Estimated by a model fitted to DFT

Within ML-estimated HSE06, the Ag_Si-Sb_Si pair in silicon is found to have a fixed-charge binding energy (q = +1) of 0.32 eV. A Na_i interstitial beside a vacancy on the phosphorus site in ZB InP was studied in ML-predicted HSE06, where its binding energy (positive if they attract) (v_P(+1) + Na_i(+1) → v_P–Na_i(+2)) equals 0.09 eV. Within ML-predicted HSE06, Al on Ga's site next to interstitial F in β-Ga2O3 (space group C2/m) is found to have a defect-pair binding energy for Al_Ga(0) + F_i(0) → Al_Ga–F_i(0) of 0.12 eV. A H atom at an interstitial site beside an Y atom occupying a Si site in β-Si3N4 (space group P63/m) was studied in ML-HSE06, where its binding energy of the neutral pair equals 4.61 eV.